1. Sc3RuC4/AlN(0001) stack: ML-r²SCAN interface energy 1.46 J/m²
2. Lu2RhIr(110) surface in Fm-3m: ML-r²SCAN surface energy 1.71 J/m2